Surrogate-model predictions

| compound | symmetry | case | functional | result |
|---|---|---|---|---|
| monoclinic HfO2 | - | vacancy of O next to interstitial Cu | ML-predicted HSE06 | neutral binding energy 1.71 eV |
| 4H-SiC | P63mc | Co occupying one C site and Ag substituting for Si on neighbouring sites | ML-estimated HSE06 | binding energy (positive if they attract) (Fermi level at the conduction band's bottom) 0.14 eV |